ML estimates for possibly hypothetical materials

tetragonal TiMn5Al4 (space group No. 123) by ML-r²SCAN => shear modulus 67 GPa
2L-VRhTe4 by ML-r2SCAN+rVV10 (remark: this method failed a lab check) => work of separation 0.42 J/m²
monoclinic indium orthovanadate (InVO4) (space group No. 13), Mg dopant on an In site (Mg_{In}), in the growth limit that most favours this defect by ML-r2SCAN with HSE06 band edges (remark: further charges may be stable) => formation energy with Fermi level in mid gap 1.0 eV
triclinic Sr2MgGaAsWO10 (space group No. 1), Al dopant on a Mg site (AlMg), in the growth limit that most favours this defect by ML-r2SCAN with HSE06 band edges (remark: further charges may be stable) => formation energy with Fermi level in mid gap -0.1 eV